Estimated by a model fitted to DFT

| Crystal | Theory | Remark | Separation work [J m-2] |
|---|---|---|---|
| orthorhombic Ba2ZnBi2(010) covered by rhombohedral SbI3(10-11) | ML-r2SCAN+rVV10 | - | 0.52 |
| cubic ZnFe2O4(100) covered by half-Heusler NbFeSb(110) | ML-r2SCAN+rVV10 | - | 2.56 |
| hexagonal MnSb(10-11) covered by rhombohedral PtTe(0001) | ML-r2SCAN+rVV10 | - | 1.05 |
| cubic LaB6(111) covered by orthorhombic Ni3B(010) | ML-r2SCAN+rVV10 | - | 3.5 |
| orthorhombic MoO3(100) covered by cubic CoSi2(110) | ML-r2SCAN+rVV10 | this method failed a lab check: work of separation | 1.31 |
| cubic LaRu2(111) covered by B2 PrCd(100) | ML-r2SCAN+rVV10 | - | 2.79 |
| rhombohedral Zr3O(10-11) covered by cubic Ca(110) | ML-r2SCAN+rVV10 | - | 1.87 |
| orthorhombic CoGe2(110) covered by orthorhombic PtSi(100) | ML-r2SCAN+rVV10 | - | 3.28 |
| orthorhombic TlF3(010) covered by orthorhombic VB(010) | ML-r2SCAN+rVV10 | this method failed a lab check: work of separation | 5.43 |
| α-Ti3AlC2(0001) covered by tetragonal Mo2N(101) | ML-r2SCAN+rVV10 | - | 4.32 |
| rhombohedral double perovskite Ba2BiSbO6(11-20) covered by rhombohedral CsICl2(10-11) | ML-r2SCAN+rVV10 | - | 0.63 |
| tetragonal Sn(110) covered by trigonal Co2AlSi2(11-20) | ML-r2SCAN+rVV10 | - | 1.84 |
| orthorhombic RuB2(100) covered by orthorhombic CuSe2(001) | ML-r2SCAN+rVV10 | - | 2.08 |
| palmierite-type Ba3P2O8(0001) covered by ilmenite-type CaSnO3(0001) | ML-r2SCAN+rVV10 | - | 1.53 |
| Pm-3m RuAl(100) on C2/m CuAl(11-2) | ML-r2SCAN+rVV10 | - | 5.37 |
| hexagonal WS2(0001) covered by palmierite-type Ba3P2O8(01-15) | ML-r2SCAN+rVV10 | - | 0.39 |